Compound, Space group, Case, Functional, Remark, Result
bilayer LuAsS4, -, -, ML-r2SCAN+rVV10, this method failed a lab check, work of separation 0.239 J/m²
Mg2PbO4 (1 1 1) surface, "Fd-3m, No. 227", -, ML-r2SCAN, -, surface energy 1.52 J/m2
Na2SiB3 (10-11) surface, "R-3m, No. 166", from the bulk band edges, ML-HSE06, -, ionization potential 3.38 eV
In0.5625Al0.1875Ga0.25As/Al0.3125Ga0.6875Sb on GaSb(110), -, -, ML-HSE06 with spin–orbit coupling, this method failed a lab check, hole barrier from the first layer into the second -0.47 eV
YCrTeO6 (2-1-14) surface, "P-31c, No. 163", from the bulk band edges, ML-r2SCAN+U, -, ionization potential 6.58 eV
FeCo5Rh2, "Amm2, No. 38", -, ML-r2SCAN, -, formation energy -0.02 eV/atom
Y2Rh3Ru, "P4/mmm, No. 123", -, ML-r2SCAN, -, bulk modulus 153 GPa
Sr3(BO3)As, "P63/mmc, No. 194", "v_{O} defect, growth conditions giving the lowest defect formation energy", ML-r2SCAN with HSE06 band edges, further charges may be stable, formation energy with Fermi level in mid gap 1.38 eV
LaTe on top of CdSe(10-10), -, -, ML-r2SCAN, -, interface energy -0.85 J/m²
HfZn3 (11-24) surface, "P63/mmc, No. 194", -, an ML model of the study of adsorption in HSE06 (starting from r2SCAN's structures), -, adsorption energy of H by HSE06 -0.52 eV
AgSnTeS4, Imma, (110) surface, ML-r2SCAN, -, work function 5.08 eV
LiRuAl2, "Fm-3m, No. 225", -, ML-r2SCAN, -, bulk modulus 136 GPa
Pt2AgH2, "I4/mmm, No. 139", -, ML-r2SCAN, -, plasma frequency 6.37 eV
amorphous Al0.8Ga0.2O1.5 on SiGe3, -, -, ML-r2SCAN with hybrid band edges, a learned potential made the glass; this method failed a lab check, electron barrier 1.69 eV
ordered Zn0.8Cd0.2Te, "P3m1, No. 156", "interchange of one Cd atom and one Zn atom, charge: 0", ML-r2SCAN+rVV10, -, energy to exchange two nearby atoms -0.15 eV
ScNi2 on N-terminated diamond(001), -, -, ML-r2SCAN with HSE06 band edges, this method failed a lab check, electron barrier 3.44 eV
Zr2Cu5SiPt6, "P2/m, No. 10", -, "ML-r2SCAN, quasi-harmonic to first order", -, mean linear thermal expansion at 300 K by r2SCAN 10.5 10⁻⁶/K
largely disordered HfRu on amorphous Al2O3, -, -, ML-r2SCAN, a learned potential made the glass, unrelaxed work of separation 3.81 J/m²
"junction between Zn0.5625Cd0.4375S and Al0.625Ga0.375As0.75Sb0.25, (001) orientation, at the in-plane lattice constant of GaAs", -, -, ML-HSE06 with spin–orbit coupling, this method failed a lab check, electron barrier from the first layer into the second 0.53 eV
Mg3ScN3, "R-3, No. 148", -, ML-r2SCAN, -, mean lattice thermal conductivity with one isotope of each element at 300 K by the Boltzmann equation in r2SCAN 8.7 W/(m K)
NbMoAs2S4, P-1, "S migration by the vacancy mechanism, charge: -2, path: the easiest", ML-r2SCAN on a learned potential's paths, -, migration barrier 1.31 eV
CuIr2InSe4 (1 0 1) surface, "I-42m, No. 121", from the bulk band edges, ML-HSE06, -, ionization potential 5.21 eV
CdBe3S4, "R3m, No. 160", -, ML-r2SCAN+rVV10, -, bulk modulus 85 GPa
film of Hf(0001) on ZrSiO4(110), -, -, ML-r2SCAN+rVV10 with HSE06 band edges, this method failed a lab check, electron barrier 1.28 eV
CuAuSb, "P4/nmm, No. 129", "Cu interstitial migration, path: the easiest", ML-r2SCAN on a learned potential's paths, -, migration barrier 0.17 eV
MnCu3Zn2, "P4/mmm, No. 123", -, ML-r2SCAN, -, estimated band gap 0.00 eV
TlNiCo3O8, "P21, No. 4", -, ML-r2SCAN+U, without LO-TO splitting, highest zone-center phonon 671 cm-1
I4/mmm Ba2ZrO4(001) on I4mm BaSrTi2O6(110) [perovskite (100)], -, -, ML-r2SCAN+rVV10 with HSE06 band edges, -, valence offset (film less substrate) -0.27 eV
melt-quenched amorphous Si30.9Mg7.7O44.8N16.6, -, -, ML-r2SCAN+rVV10, a learned potential made the glass, Young's modulus 116 GPa
single-layer GaSe contacted by Ru(0001), -, -, ML-r2SCAN+rVV10 with HSE06 band edges, this method failed a lab check, electron barrier 0.90 eV
Li8Ta2O9, "P-1, No. 2", "H_{i} defect, growth conditions giving the lowest defect formation energy", ML-r2SCAN with HSE06 band edges, further charges may be stable, formation energy with Fermi level in mid gap 0.62 eV
Ti4AuGaC2, "P-6m2, No. 187", "v_{Ti}^{0} defect, titanium-rich environment", ML-r2SCAN, -, formation energy 4.04 eV